# Neural-network predictions

Q: What does ML-DFT (r2SCAN) give for a (1 1 2)-oriented surface of SrTeO4 in I41/amd, #141?
A: The IP is 7.3 eV.

Q: What does ML-DFT (r2SCAN) give for a (0 0 1)-oriented surface of RbAgTe in Pmma, #51?
A: The IP is 3.6 eV.

Q: What does ML-r²SCAN+rVV10 give for a (01-12)-oriented surface of MgBe2As2 in P-3m1, #164?
A: The IP is 4.5 eV.

Task: estimate the ML-DFT (r2SCAN) result for the (01-12) surface of GeSbTe2Br in R-3m.
Answer: IP 5.1 eV

Task: estimate the ML-r²SCAN+rVV10 result for a (0 1 0)-oriented surface of GeS3 in C2221, #20.
Answer: IP 6.3 eV

Task: estimate the ML-DFT (r2SCAN) result for a (0 0 1)-oriented surface of Na2UPuN4 in P2/m, #10.
Answer: IP 1.7 eV

Q: What does ML-r²SCAN+rVV10 give for a (1 1 0)-oriented surface of NaTlTe2 in I4/mcm, #140?
A: The IP is 4.3 eV.

Q: What does ML-r²SCAN+U give for a (1 0 -1)-oriented surface of CsZnVP6O18 in P1, #1?
A: The IP is 6.5 eV.

Task: estimate the ML-r²SCAN+rVV10 result for a (1 0 -1)-oriented surface of YBi3Te6 in P21/m, #11.
Answer: IP 4.7 eV

Task: estimate the ML-DFT (r2SCAN) result for the (20-1) surface of Sr3Zr4V(AsO4)8 in C2.
Answer: IP 4.8 eV

Q: What does ML-DFT (r2SCAN) give for a (1 3 0)-oriented surface of SrLu2O4 in Cmcm, #63?
A: The IP is 4.2 eV.

Task: estimate the ML-DFT (r2SCAN) result for the (010) surface of Be7GeN6 in Pmm2.
Answer: IP 5.6 eV

Task: estimate the ML-DFT (r2SCAN) result for a (1 0 -1)-oriented surface of Li4NiHfO6 in C2, #5.
Answer: IP 5.7 eV

Q: What does ML-DFT (r2SCAN) give for a (0 0 1)-oriented surface of NaFeGa4O8 in Pm, #6?
A: The IP is 5.4 eV.

Task: estimate the ML-r²SCAN+rVV10 result for a (1 1 0)-oriented surface of BaGeAs2 in I-42d, #122.
Answer: IP 3.8 eV

Q: What does ML-DFT (r2SCAN) give for a (1 0 3)-oriented surface of Cs2NaYH6 in P4/mmm, #123?
A: The IP is 4.2 eV.

Task: estimate the ML-r²SCAN+rVV10 result for a (1 1 0)-oriented surface of Ac3Pa2N5S2 in I4/mmm, #139.
Answer: IP 4.1 eV

Q: What does ML-DFT (r2SCAN) give for a (0 1 1)-oriented surface of Cu2SeI6 in P21/c, #14?
A: The IP is 5.8 eV.

Task: estimate the ML-DFT (r2SCAN) result for a (0 0 1)-oriented surface of CaGd4Bi4O13 in Pmna, #53.
Answer: IP 4.6 eV

Q: What does ML-DFT (r2SCAN) give for a (0 1 0)-oriented surface of C4H11ClSi in Pna21, #33?
A: The IP is 6.2 eV.

Task: estimate the ML-r²SCAN+U result for the (100) surface of CaMnSnO4 in Pmc21.
Answer: IP 3.8 eV

Q: What does ML-DFT (r2SCAN) give for a (0 0 1)-oriented surface of LaGaO3 in Cmcm, #63?
A: The IP is 5.5 eV.

Q: What does ML-DFT (r2SCAN) give for a (1 0 2)-oriented surface of ZnGa2SnP4 in I-42m, #121?
A: The IP is 5.4 eV.

Task: estimate the ML-DFT (PBEsol) result for a (1 1 0)-oriented surface of PtGe2O6 in C2/c, #15.
Answer: IP 7.1 eV

Q: What does ML-r²SCAN+rVV10 give for the (11-1) surface of Cs3Ta2Ni3S8 in C2?
A: The IP is 3.9 eV.

Q: What does ML-r²SCAN+rVV10 give for a (1 -1 0)-oriented surface of AgC3N2H6S in P-1, #2?
A: The IP is 5.8 eV.

Task: estimate the ML-DFT (r2SCAN) result for the (01-18) surface of BaCa3O4 in R-3m.
Answer: IP 3.7 eV

Task: estimate the ML-r²SCAN+rVV10 result for the (102) surface of MgCdTe2 in I-42d.
Answer: IP 5.9 eV

Task: estimate the ML-r²SCAN+U+rVV10 result for a (10-14)-oriented surface of LiFeO2 in R-3m, #166.
Answer: IP 5.2 eV

Task: estimate the ML-r²SCAN+rVV10 result for the (001) surface of Ca2PdO3 in Immm.
Answer: IP 3.5 eV

Q: What does ML-DFT (r2SCAN) give for a (0 1 0)-oriented surface of K4SrTl2SnTe6 in P-1, #2?
A: The IP is 4.2 eV.

Task: estimate the ML-DFT (r2SCAN) result for a (0 0 1)-oriented surface of K2CuVSe4 in Fddd, #70.
Answer: IP 4.4 eV